Estimates for ideal, clean interfaces

Calculations on a Ga2AsP (100) [zincblende (110)]/K2Te (110) stack with surrogate r2SCAN+rVV10 yield a work of interfacial separation of 0.61 J/m^2.